Machine-learning estimates, not calculations

monoclinic HfO2, interstitial Cr next to interstitial Mn | estimated HSE06 | binding energy for Cr_i(+1) + Mn_i(+1) → Cr_i–Mn_i(+2) 0.39 eV
4H-SiC [P63mc], substitutional beryllium on the silicon sublattice next to substitutional calcium on the silicon sublattice | ML-HSE06 (remark: shallow levels aren't counted) | -2/-3 level relative to the VBM 1.91 eV
wurtzite GaN, interstitial Ni atom paired with a single N vacancy at nearest-neighbour distance | surrogate HSE06 (remark: shallow levels aren't counted) | ε(+3/+2) − E_V 0.27 eV
2H-MoS2 [P63/mmc], arsenic in place of one sulfur atom next to interstitial manganese | ML-estimated HSE06 | binding energy when E_F lies at the valence band's top 0.79 eV